Properties predicted by machine learning (not calculations):

ML-r2SCAN meta-GGA gives the Va_Nb⁰ defect in Ca2NbSiRhAu3 [Pnma] (Nb-rich) a formation enthalpy of 1.35 eV.
ML-r2SCAN meta-GGA predicts that Mg5ZnIn4 [P4/mmm] has an estimated bandgap energy of 0.00 eV.
ML-r2SCAN meta-GGA gives the Va_O⁰ defect in SnLa2SrO6 [R-3] (O-rich) a formation enthalpy of 4.95 eV.
ML-r2SCAN meta-GGA gives non-crystalline Si0.3Sr0.3La0.29Mg0.11Ox (remark: a learned potential made the glass) an estimated energy gap including band tails of 4.10 eV.